Wherever a method is named below, the value is a machine-learned estimate of what it would give, not a calculation or measurement. Some random noise has been added.

The relaxed work of adhesion that surrogate r2SCAN assigns to an overlayer of Zn(0001) on NbB(111) (CrB structure) with 0.71 ML of S at the buried interface (remark: not checked against measurements) is 0.7 J/m².
The predicted segregation energy (dopant energy at the best interface site minus that inside the semiconductor) for B at a site normally held by Ge at the buried interface of Nb3Ge (A15)-covered Ge(111) (remark: an idealized interface), using surrogate r2SCAN, is -1.1 eV.
Density functional theory with surrogate r2SCAN puts the interface segregation energy for the V2B3 (relaxed from COD 1510956)/Si(001) interface with one Ti atom in an interstitial position (remark: an idealized interface) at about -2.4 eV.
The surrogate r2SCAN+rVV10 value of the work of adhesion (energy per area to part the interface into relaxed surfaces, leaving the impurity where the energy is lower) for V-ended SrVO3(001) (cubic perovskite structure) covered first with a sheet density of 6.9e14 H atoms per cm² and then with Sb(0001) (remark: this method has passed no lab check, and failed one on pairs that react) is 0.4 J/m².
